Rough figures, taken from calculations and perturbed at random

approximate HSE06 run on α-Al2O3 (R-3c), nearest-neighbor pair of substitutional Ge on the Al sublattice and a Ga_Al substitution finished: charge-neutral pair binding energy = 0.12 eV